Surrogate-model predictions for possibly hypothetical materials.

crystal; space group; case; theory; remark; result
CoRh2; P63/mmc; -; ML-DFT-r2SCAN; -; A^U 0.38
Ba3Lu4O9; I41/acd; Lu on Ba's site; ML-DFT-HSE06; further charges may be stable; (0/1-) acceptor level below the conduction band 0.10 eV
orthorhombic Hf2MnZn3In5Pd3; Imm2, orthorhombic; -; ML-DFT-r2SCAN; -; λ × ρ0 26.3 ×10⁻¹⁶ Ω m²
tetragonal ZnNi2Ge2; I4/mmm, tetragonal; -; ML-DFT-r2SCAN; -; imaginary dielectric function ε2 (interband only) at 2 eV 16.5
triclinic Ba4HfN4; P-1, triclinic; -; ML-DFT-r2SCAN; -; energy distance from the lowest conduction band to the next 0.35 eV
orthorhombic CuCrO4; Cmcm, orthorhombic; -; ML-DFT-r2SCAN; -; hole effective mass along c 2.81 m0
tetragonal ZrSnGe6Mo2Pd24; P4/mmm, tetragonal; -; ML-DFT-r2SCAN; -; Curie-Weiss temperature θCW 77 K
Na6HI5; C2/m; -; ML-DFT-r2SCAN; -; energy separation ΔE to the next valence band 0.353 eV
K2Cs4UO6; P-3m1; -; ML-r2SCAN shifted to the HSE06 gap + SOC; -; ordinary refractive index at 589 nm 1.84
tetragonal Hf2Ni2GaSb; I-42d, tetragonal; -; ML-DFT-r2SCAN; -; B/G 1.64
I4/mmm TiAl3(112) on F-43m LiAlGe(110); -; -; ML-r2SCAN+rVV10 with HSE06 band edges; this method failed a lab check; Schottky barrier to the valence band 0.12 eV
monoclinic Au8SbO4(VO4)7; C2, monoclinic; -; ML-DFT-r2SCAN; -; density ρ 5.75 g/cm3